Machine-learning estimates, not calculations

## HfO₂ (space group #29), In(Hf)-Sn(Hf) associate
ML-estimated DFT-HSE06 results
remark: shallow levels aren't counted
(+/0) level relative to the valence band maximum: 0.49 eV

## c-boron arsenide, N interstitial complexed with Cu substituting for B
surrogate DFT-HSE06 results
remark: shallow levels aren't counted
(-/2-) level relative to the valence band maximum: 1.49 eV

## monoclinic ZrO2 (space group P21/c), Ca on Zr's site next to In on Zr's site
estimated DFT-HSE06 results
remark: shallow levels aren't counted
acceptor ionization energy (0/-): 0.84 eV

## hexagonal GaN, V(Ga)-Mnᵢ associate
surrogate DFT-HSE06 results
remark: shallow levels aren't counted
acceptor ionization energy (0/-): 2.22 eV

## zinc-blende ZnS (space group F-43m), Al on Zn's site next to Sn on Zn's site
surrogate DFT-HSE06 results
remark: shallow levels aren't counted
(+/-) level relative to the valence band maximum: 2.95 eV

## monoclinic Ga₂O₃, pair made of the H interstitial and the vanadium interstitial
surrogate DFT-HSE06 results
remark: shallow levels aren't counted
(3+/2+) level relative to the valence band maximum: 2.73 eV

## Si2N2O (space group Cmc21), vacancy of N next to a vacancy of N
surrogate DFT-HSE06 results
remark: shallow levels aren't counted
(+/0) level relative to the valence band maximum: 2.29 eV

## tetragonal rutile SnO₂, W(Sn)-Zn(Sn) associate
surrogate DFT-HSE06 results
remark: shallow levels aren't counted
(2+/+) level relative to the valence band maximum: 0.07 eV

## α-Al₂O₃, Re(Al)-Ti(Al) associate
surrogate DFT-HSE06 results
remark: shallow levels aren't counted
(+/0) level relative to the valence band maximum: 4.51 eV

## 2H-WSe₂, pair made of a Nb substitutional on W and the vanadium interstitial
estimated DFT-HSE06 results
remark: shallow levels aren't counted
(+/0) level relative to the valence band maximum: 1.24 eV

## BN (space group F-43m), Cd on B's site next to Mg on B's site
ML-DFT-HSE06 results
remark: shallow levels aren't counted
(+/0) level relative to the valence band maximum: 0.34 eV

## hafnon (HfSiO₄), S(O)-Nᵢ associate
surrogate DFT-HSE06 results
remark: shallow levels aren't counted
(3+/2+) level relative to the valence band maximum: 1.66 eV

## zinc-blende CdTe, Feᵢ-Hᵢ associate
ML-DFT-HSE06 results
remark: shallow levels aren't counted
(3+/2+) level relative to the valence band maximum: 0.06 eV

## rock-salt MgO, Cd(Mg)-V(O) associate
ML-DFT-HSE06 results
remark: shallow levels aren't counted
acceptor ionization energy (0/-): 6.27 eV

## α-quartz SiO₂ (space group #154), P(Si)-Se(O) associate
ML-estimated DFT-HSE06 results
remark: shallow levels aren't counted
(+/-) level relative to the valence band maximum: 5.51 eV

## 4H-SiC, Cl(C)-Sc(Si) associate
estimated DFT-HSE06 results
remark: shallow levels aren't counted
(2+/+) level relative to the valence band maximum: 2.3 eV